# Output of a DFT surrogate (not first-principles results)

* Zn2TeSe in R3m, interstitial Te: ML-hybrid DFT (HSE06) (remark: further charges may be stable) transition level above valence band (+1/0) 0.2 eV